# Machine-learning estimates (not first-principles results)

[ML-r²SCAN+rVV10] tetragonal Au2OS2 in No. 129: phonon free energy F_ph(50 K) = 45.1 meV/atom
[ML-r²SCAN+U+rVV10 shifted to the HSE06 gap] tetragonal KAgCdI4 in No. 82: threshold energy for direct absorption of 1 per micrometer = 3.45 eV
[ML-r²SCAN+U and HSE06] orthorhombic SrSb2O6 in No. 31: maximum longitudinal piezoelectric voltage coefficient g_33* = 26 mV m/N
[ML-r2SCAN] trigonal NaTl3Mo2O8 in No. 164: energy separation to the next conduction band = 0.10 eV